triclinic SbBr<sub>3</sub>O (P-1) by ML-r²SCAN+rVV10 → slope of E<sub>g</sub> versus pressure -100 meV/GPa
monoclinic YCoSeO<sub>6</sub> (C2/m) by ML-r²SCAN+U → slope of E<sub>g</sub> versus pressure 16 meV/GPa
triclinic Si<sub>2</sub>Sn<sub>3</sub>Ge<sub>3</sub>O<sub>16</sub> (P-1) by ML-r2SCAN meta-GGA → slope of E<sub>g</sub> versus pressure 59 meV/GPa
orthorhombic Ca<sub>2</sub>Zn<sub>4</sub>B<sub>4</sub>S<sub>9</sub>O<sub>3</sub> (Pccn) by ML-r2SCAN meta-GGA → slope of E<sub>g</sub> versus pressure -7 meV/GPa
Pb2MoF8 (C2/m) by ML-r²SCAN+U → slope of E<sub>g</sub> versus pressure -25 meV/GPa
monoclinic Ga<sub>11</sub>H<sub>11</sub>ClO<sub>3</sub> (P2<sub>1</sub>) by ML-r²SCAN+rVV10 → slope of E<sub>g</sub> versus pressure -94 meV/GPa
cubic calcium indium oxide (Fd-3m) by ML-r2SCAN meta-GGA → slope of E<sub>g</sub> versus pressure 38 meV/GPa
monoclinic RbSmMnWO<sub>6</sub> (P2<sub>1</sub>) by ML-r²SCAN+U (remark: 4f levels left out) → slope of E<sub>g</sub> versus pressure -57 meV/GPa
SmCrTeO6 (P-31c) by ML-r²SCAN+U (remark: 4f levels left out) → slope of E<sub>g</sub> versus pressure 21 meV/GPa
SnH4 (C2/c) by ML-r2SCAN meta-GGA → slope of E<sub>g</sub> versus pressure -186 meV/GPa
monoclinic Sr<sub>6</sub>Mg<sub>2</sub>ZnW<sub>3</sub>O<sub>18</sub> (P2<sub>1</sub>/c) by ML-r²SCAN+rVV10 → slope of E<sub>g</sub> versus pressure -4 meV/GPa
monoclinic AgKTeO<sub>6</sub> (C2/c) by ML-r2SCAN meta-GGA → slope of E<sub>g</sub> versus pressure 11 meV/GPa